Na$_4$Np$_2$BiSbO$_{12}$ (Fm$\bar{3}$m)
functional: ML-r²SCAN shifted to the HSE06 gap+SOC
real refractive index (589 nm): 2.35

KLiTh$_2$O$_5$ (I4/mcm)
functional: ML-r²SCAN shifted to the HSE06 gap
real refractive index (589 nm): 1.95

BaBi2Nb2O9 (Cmc21)
functional: ML-r²SCAN shifted to the HSE06 gap
real refractive index (589 nm): 2.32

Ni10O9(OH)2 (P4212)
functional: ML-r²SCAN+rVV10 shifted to the HSE06 gap
real refractive index (589 nm): 2.13

MgW$_2$O$_6$ (C2/m)
functional: ML-r²SCAN+U shifted to the HSE06 gap
real refractive index (589 nm): 2.51

Fr$_3$Ge$_2$F$_4$Cl$_3$ (Imm2)
functional: ML-r²SCAN+rVV10 shifted to the HSE06 gap
real refractive index (589 nm): 1.86

Pb(SbF6)F (P-1)
functional: ML-r²SCAN+rVV10 shifted to the HSE06 gap
real refractive index (589 nm): 1.66

Sr$_2$CoGaO$_5$ (Cmc2$_1$)
functional: ML-r²SCAN+U shifted to the HSE06 gap
real refractive index (589 nm): 2.05

NaPbAgS$_2$ (P2/c)
functional: ML-r²SCAN+rVV10 shifted to the HSE06 gap
real refractive index (589 nm): 3.00

Rb$_2$ScInCl$_6$ (R$\bar{3}$)
functional: ML-r²SCAN+rVV10 shifted to the HSE06 gap
real refractive index (589 nm): 1.86

BiS$_2$NO$_8$ (C2/m)
functional: ML-r²SCAN shifted to the HSE06 gap
real refractive index (589 nm): 1.81

Ra$_4$TiAs$_4$ (P$\bar{4}$3n)
functional: ML-r²SCAN+rVV10 shifted to the HSE06 gap
real refractive index (589 nm): 3.72

Ba$_2$SiSe$_3$Te (P2$_1$/m)
functional: ML-r²SCAN+rVV10 shifted to the HSE06 gap
real refractive index (589 nm): 2.54

Ni$_2$Hg$_2$SbP$_7$O$_{24}$ (C2)
functional: ML-r²SCAN+U shifted to the HSE06 gap
real refractive index (589 nm): 1.74

BaSi(PO$_4$)$_2$ (C2/m)
functional: ML-r²SCAN shifted to the HSE06 gap
real refractive index (589 nm): 1.65

Si$_2$C$_3$H$_6$ (R$\bar{3}$c)
functional: ML-r²SCAN shifted to the HSE06 gap
real refractive index (589 nm): 1.89